## thorium manganese germanide ThMn<sub>2</sub>Ge in Pmmn
ML-r2SCAN results
absorptive part of the interband relative permittivity at 3 eV: 14.1

## Cs<sub>2</sub>PaW<sub>3</sub>Sn<sub>12</sub> intermetallic in R-3m
ML-r2SCAN results
absorptive part of the interband relative permittivity at 3 eV: 18.2

## MnCo<sub>2</sub>Rh intermetallic in I4/mmm
ML-r2SCAN results
absorptive part of the interband relative permittivity at 3 eV: 19.0

## LaRh<sub>4</sub>CuIn<sub>2</sub> intermetallic in P4/mmm
ML-r2SCAN results
absorptive part of the interband relative permittivity at 3 eV: 14.1

## Sc2BaTiO in P63/mmc
ML-r2SCAN results
absorptive part of the interband relative permittivity at 3 eV: 8.1

## ZrZn<sub>2</sub>Co<sub>2</sub>CuNi<sub>2</sub> in F-43m
ML-r2SCAN results
absorptive part of the interband relative permittivity at 3 eV: 12.1

## La<sub>6</sub>AlZn<sub>2</sub>In<sub>2</sub>Ir<sub>3</sub>Rh in P-62m
ML-r2SCAN results
absorptive part of the interband relative permittivity at 3 eV: 14.1

## hafnium titanium sulfide HfTi<sub>2</sub>S in Cmcm
ML-r2SCAN results
absorptive part of the interband relative permittivity at 3 eV: 15.7

## Zr5Bi in P-62m
ML-r2SCAN results
absorptive part of the interband relative permittivity at 3 eV: 16.5

## barium copper arsenide Ba<sub>2</sub>Cu<sub>6</sub>As<sub>3</sub> in P-62m
ML-r2SCAN results
absorptive part of the interband relative permittivity at 3 eV: 10.5

## Sc5Rh2Pd in I4/mcm
ML-r2SCAN results
absorptive part of the interband relative permittivity at 3 eV: 13.4

## Y<sub>10</sub>FeAg<sub>3</sub> intermetallic in P6<sub>3</sub>/mmc
ML-r2SCAN results
absorptive part of the interband relative permittivity at 3 eV: 10.1

## LaNiRhTeAs in P4/nmm
ML-r2SCAN results
absorptive part of the interband relative permittivity at 3 eV: 10.7

## Mg6NiZn5 in P2/m
ML-r2SCAN results
absorptive part of the interband relative permittivity at 3 eV: 7.74

## Sc<sub>3</sub>Cu<sub>12</sub>Sn intermetallic in P4/mmm
ML-r2SCAN results
absorptive part of the interband relative permittivity at 3 eV: 12.4

## vanadium cobalt carbide V<sub>4</sub>Co<sub>2</sub>C in Fd-3m
ML-r2SCAN results
absorptive part of the interband relative permittivity at 3 eV: 23.5